Estimates for ideal, clean interfaces

[surrogate r2SCAN+rVV10] rhombohedral PdCoO2 (01-12)/tetragonal PrOI (001) (remark: this method failed a lab check: work of separation): work of separation = 0.33 J/m²